# Properties predicted by machine learning

| Formula | Space group | Functional | K_0 [GPa] |
|---|---|---|---|
| InZrAg₂ | P2₁/c | ML-DFT (r2SCAN) | 103 |
| TmV3O9 | C2/c | ML-DFT (r2SCAN) | 31.4 |
| MoBO3 | P6322 | ML-r2SCAN+U | 193 |
| AgZrMgSc | Cm | ML-DFT (r2SCAN) | 73 |
| Hf₂ScSi₂C | Pmmn | ML-DFT (r2SCAN) | 144 |
| Zr2Si3Ag3As2Se3 | P1 | ML-r2SCAN+rVV10 | 82 |
| CrTa₅ | Cmmm | ML-DFT (r2SCAN) | 195 |
| TlLa₃N | P6₃/mmc | ML-r2SCAN+rVV10 | 60 |
| Ag5Sn2 | I222 | ML-DFT (r2SCAN) | 83 |
| In₂CaSb₂Se | Cmc2₁ | ML-DFT (r2SCAN) | 37.5 |
| Hf₆Ge₃SbAs₂ | C2/m | ML-r2SCAN+rVV10 | 125 |
| Al₈GaNb₃ | Immm | ML-DFT (r2SCAN) | 138 |
| MnCu2PdAu2 | P212121 | ML-DFT (r2SCAN) | 150 |
| Mg₄YSbSe₄ | I4/m | ML-DFT (PBEsol) | 55 |
| Li₃Ga₁₆Ni₃SbRh | Pm | ML-DFT (r2SCAN) | 80 |
| Ti₂Hf₂Ca₄As₉ | P2₁/m | ML-DFT (r2SCAN) | 73 |